Machine-learning estimates, not calculations

Q: What does ML-estimated r2SCAN+rVV10 give for Ta(110) on a HfSiO4(101) substrate (remark: this method failed a lab check: a work of adhesion's change between two substrates)?
A: The work of separation is 1.8 J/m2.

Task: estimate the ML-estimated r2SCAN+rVV10 result for a cubic PbTe(100)/cubic CsPbF3(100) stack.
Answer: work of separation 0.41 J/m2

Task: estimate the ML-estimated r2SCAN+rVV10 result for a β-MoTe2(001)/orthorhombic Mo2C(010) stack.
Answer: work of separation 1.58 J/m2

Task: estimate the ML-estimated r2SCAN+rVV10 result for P4/mbm Hf3Ge2(110) on P2/c InTaO4(110) (remark: this method failed a lab check: work of separation).
Answer: work of separation 3.14 J/m2

Q: What does ML-estimated r2SCAN+rVV10 give for an antifluorite Ir2P(110)/orthorhombic Sr3Sn2O7(100) stack (remark: this method failed a lab check: work of separation)?
A: The work of separation is 0.88 J/m2.

Task: estimate the ML-estimated r2SCAN+rVV10 result for an orthorhombic PtF4(010)/tetragonal HfO2(101) stack.
Answer: work of separation 0.76 J/m2

Q: What does ML-estimated r2SCAN+rVV10 give for a rhombohedral PdCoO2(0001)/half-Heusler VFeSb(100) stack (remark: this method failed a lab check: work of separation)?
A: The work of separation is 3.9 J/m2.

Task: estimate the ML-estimated r2SCAN+rVV10 result for an orthorhombic CoB(001)/cubic Mo3Ge(100) stack.
Answer: work of separation 4.92 J/m2

Q: What does ML-estimated r2SCAN+rVV10 give for P63/mmc Tb(10-10) on Pnma Ni2Ge(101)?
A: The work of separation is 3.41 J/m2.

Q: What does ML-estimated r2SCAN+rVV10 give for a tetragonal Ta3B2(100)/orthorhombic CaTi2O4(010) stack?
A: The work of separation is 3.24 J/m2.

Q: What does ML-estimated r2SCAN+rVV10 give for a tetragonal NbP(001)/tetragonal Mo5Si3(110) stack?
A: The work of separation is 4.8 J/m2.

Q: What does ML-estimated r2SCAN+rVV10 give for a cubic NdB6(111)/hexagonal Nd2O3(0001) stack (remark: this method failed a lab check: work of separation)?
A: The work of separation is 1.09 J/m2.

Q: What does ML-estimated r2SCAN+rVV10 give for a cubic HfN(100)/rutile RuO2(110) stack?
A: The work of separation is 4.09 J/m2.

Task: estimate the ML-estimated r2SCAN+rVV10 result for W(110) on a N-terminated Ta2N(−12−11) substrate (remark: this method has passed no lab check, and failed one on pairs that react).
Answer: work of separation 4.56 J/m2

Task: estimate the ML-estimated r2SCAN+rVV10 result for P-6m2 WC(10-11) on Pm-3m YPt3(111).
Answer: work of separation 3.79 J/m2

Task: estimate the ML-estimated r2SCAN+rVV10 result for a tetragonal CuAlS2(110)/PuBr3-type DyCl3(021) stack.
Answer: work of separation 0.4 J/m2

Task: estimate the ML-estimated r2SCAN+rVV10 result for a hexagonal VB2(10-11)/hexagonal Ho(0001) stack.
Answer: work of separation 3.59 J/m2

Q: What does ML-estimated r2SCAN+rVV10 give for an orthorhombic ZrPtGe(100)/hexagonal WSe2(0001) stack (remark: this method failed a lab check: work of separation)?
A: The work of separation is 1.35 J/m2.

Q: What does ML-estimated r2SCAN+rVV10 give for Pm-3m TiTc(110) on I4/mcm Zr2Ni(101)?
A: The work of separation is 4.34 J/m2.

Q: What does ML-estimated r2SCAN+rVV10 give for a face-centered cubic Ag(110)/fluorite-type PrH2(110) stack?
A: The work of separation is 1.65 J/m2.

Q: What does ML-estimated r2SCAN+rVV10 give for Pm-3m ErMg(100) on I4/mmm NbGa3(112)?
A: The work of separation is 2.9 J/m2.

Task: estimate the ML-estimated r2SCAN+rVV10 result for R-3m Sb(0001) on P63/mmc LiNbO2(0001) (remark: this method failed a lab check: work of separation).
Answer: work of separation 0.51 J/m2

Q: What does ML-estimated r2SCAN+rVV10 give for a rock-salt PaN(100)/hexagonal CdSe(10-10) stack (remark: this method failed a lab check: work of separation)?
A: The work of separation is 1.22 J/m2.

Q: What does ML-estimated r2SCAN+rVV10 give for CuAu(101) on a VN(001) substrate (remark: this method has passed no lab check, and failed one on pairs that react)?
A: The work of separation is 1.54 J/m2.